Surrogate-model predictions

Compound  Method  Remark  W_sep [J m-2]
C2/m CoGe (001) grown on Pm-3m YAg (100)  ML-estimated r²SCAN+rVV10  -  3.99
Im-3m W (110) grown on P42/mnm MoO2 (101)  ML-estimated r²SCAN+rVV10  -  3.41
P63/mmc Re (10-10) grown on P4/mmm NbRu (110)  ML-estimated r²SCAN+rVV10  -  5.37
P4/mbm Mo3B2 (100) grown on Cmcm LaRh (010)  ML-estimated r²SCAN+rVV10  -  2.74
Pa-3 PdAs2 (100) grown on I4/mmm Pt2Si (112)  ML-estimated r²SCAN+rVV10  -  1.94
P21/m PbTi3O7 (100) grown on Pa-3 SrN2O6 (110)  ML-estimated r²SCAN+rVV10  -  0.28
Fm-3m Th(100) on F-43m NbFeSb(110)  ML-estimated r²SCAN+rVV10  this method failed a lab check: work of separation  3.07
P4/mbm Hf3Ge2 (100) grown on F-43m BeSe (110)  ML-estimated r²SCAN+rVV10  this method failed a lab check: work of separation  1.24
R-3m CsICl2 (11-20) grown on P-3m1 Ge2As2Te5 (0001)  ML-estimated r²SCAN+rVV10  -  0.23
Fddd TiSi2 (111) grown on Fm-3m Ca (110)  ML-estimated r²SCAN+rVV10  -  2.1
R-3c Ti2O3 (11-20) grown on P21/c ZrO2 (110)  ML-estimated r²SCAN+rVV10  this method failed a lab check: work of separation  1.66
I41/amd Sn (100) grown on F-43m YPtSb (110)  ML-estimated r²SCAN+rVV10  this method failed a lab check: work of separation  1.38
P-3m1 Ta2C (01-11) grown on I-42d CuInTe2 (103)  ML-estimated r²SCAN+rVV10  this method failed a lab check: work of separation  2.07
I4/mmm HfH2 (101) grown on P6/mmm YbSi2 (10-11)  ML-estimated r²SCAN+rVV10  -  1.7
Fm-3m Pt (100) grown on Pnnm FeSe2 (101)  ML-estimated r²SCAN+rVV10  this method failed a lab check: work of separation  2.32
P63/mmc Nb2AlC (0001) grown on P63/mmc Co (0001)  ML-estimated r²SCAN+rVV10  -  5.07
Pm-3m TiRu (100) grown on Fdd2 Sr3As4 (010)  ML-estimated r²SCAN+rVV10  this method failed a lab check: work of separation  3.01
Pa-3 RuTe2 (111) grown on P63/mmc BN (0001)  ML-estimated r²SCAN+rVV10  -  0.33
P63/mmc Re (10-11) grown on I4/mmm VNi3 (101)  ML-estimated r²SCAN+rVV10  -  5.73
Fm-3m TiN (100) grown on Pm-3m Ni3Si (111)  ML-estimated r²SCAN+rVV10  -  2.22
Pm-3n Mo3Ga (110) grown on Cmc21 Sr2Nb2O7 (010)  ML-estimated r²SCAN+rVV10  this method failed a lab check: work of separation  1.82
P-6m2 LiPd (10-11) grown on C2/c MgGeO3 (110)  ML-estimated r²SCAN+rVV10  this method failed a lab check: work of separation  1.27
PbF2 (111)–Sb (0001) interface  ML-estimated r²SCAN+rVV10  this method failed a lab check: a work of adhesion's change between two substrates  0.31
Pm-3m Ti3AlC (111) grown on Im-3m Na (100)  ML-estimated r²SCAN+rVV10  -  1.43
P63/mmc C (0001) grown on Pc Ag2ZnSiO4 (010)  ML-estimated r²SCAN+rVV10  this method failed a lab check: work of separation  0.44
I4/m Ti4O5(001) on I4/mmm In(001)  ML-estimated r²SCAN+rVV10  -  1.05
α-silicon nitride-type Si3N4 (0001)–CoAl (110) interface  ML-estimated r²SCAN+rVV10  this method failed its lab check  2.35
P-3m1 TiTe2 (0001) grown on P63/mmc NiAs (10-10)  ML-estimated r²SCAN+rVV10  -  0.37
Fd-3m ZrW2(100) on Pm-3n Nb3Pt(111)  ML-estimated r²SCAN+rVV10  -  5.18
P-3m1 SiTe2 (0001) grown on P-62m TaN (10-10)  ML-estimated r²SCAN+rVV10  -  2.31
Fm-3m ZrB12 (111) grown on P6/mmm La10Si8O3 (10-10)  ML-estimated r²SCAN+rVV10  -  3.31
ReO3 (110)–Tl (0001) interface  ML-estimated r²SCAN+rVV10  this method has passed no lab check, and failed one on pairs that react  0.72